## SrOsF6 [R-3m]
ML-r²SCAN results
hole effective mass: 16.0 m_e

## Cs3PbSe3 [C2/m, #12]
ML-r²SCAN+rVV10 results
hole effective mass: 1.67 m_e

## Y6CrSi2S14 [P1, #1]
ML-r²SCAN+rVV10 results
hole effective mass: 13.6 m_e

## AuYSe2 [P3m1, #156]
ML-r²SCAN results
hole effective mass: 0.55 m_e